Learned estimates of DFT results for real and hypothetical materials (not calculations)

Calculations on La4Sc2InCo3Ag (Cmcm) with ML-DFT-r2SCAN yield a T_Debye of 205 K.
With ML-r2SCAN+U, we obtain for Cu2AlNiO4 (P1) (at a temperature of 300 K) a κ_lat (c axis) of 10.3 W m⁻¹ K⁻¹.
With ML-r2SCAN+rVV10 and HSE06, we obtain for ScH5MnO4P (Pnma) a highest polar LO phonon frequency of 3150 cm⁻¹.
With ML-DFT-r2SCAN, we obtain for CuAu8As (P-3m1) a total solar absorptance of an opaque surface of 27.4 %.
Calculations on a K (110) coating on Nb2O5 (111) with ML-r2SCAN+rVV10 yield an interface spacing of 1.30 Å.
Calculations on a film of fcc Au (111) on tetragonal NbP (103) with ML-r2SCAN+rVV10 yield a contact potential difference Φ(film) − Φ(substrate) of 0.32 eV.
With ML-HSE06 + spin-orbit coupling, we obtain for the interface of In0.25Al0.5Ga0.25N with In0.125Al0.125Ga0.75N, strained to GaN (0001) an estimated band gap of the second layer of 2.93 eV.
Calculations on a neutral vacant Bi site in In3BiO6 (Cc) (Bi-rich conditions) with ML-DFT-r2SCAN yield a formation energy of the unrelaxed defect of 8.1 eV.
Calculations on LiTiMnPd9Au2 (R-3m) with ML-DFT-r2SCAN yield a reflectance at a wavelength of 633 nm of 61.5 %.
Calculations on Sr3Hg2Tl (Cmmm) with ML-DFT-r2SCAN yield a Fermi-level density of states of 0.575 per eV per atom.
Calculations on TeSeO4 (Cc) with ML-DFT-r2SCAN yield a maximum longitudinal piezoelectric coefficient d33* of 72.1 pC/N.
Calculations on MgCoHfSe4 (Imma) with ML-r2SCAN shifted to the HSE06 gap yield a limiting efficiency of a 0.5-micrometre-thick solar cell based on the direct absorption spectrum of 22.6 %.